# Approximate values from a learned model for materials that may not exist (not first-principles results)

ZrGeGaS (P2_1/m, monoclinic) by ML-r²SCAN+rVV10 -> states at Fermi level 0.26 per eV per atom